{"formula": "amorphous As82Al13Ta5 oxide", "xc": "ML-DFT-r2SCAN", "remark": "a learned potential made the glass", "formation energy per atom (ΔEf) [eV per atom]": -2.06}
{"formula": "amorphous La85Sb15 oxide", "xc": "ML-r2SCAN+rVV10", "remark": "a learned potential made the glass", "density (d) [g/cm3]": 6.17}